compound, functional, interface energy [J/m²]
HfN on Cd2SeTe(110), ML-DFT-r2SCAN, 0.94
CrB contact on CdSe(10-10), ML-DFT-r2SCAN, 2.18
CoSn2 contact on GaN(0001), ML-DFT-r2SCAN, 1.26
YPt2 on InAlAs2(001), ML-DFT-r2SCAN, 0.37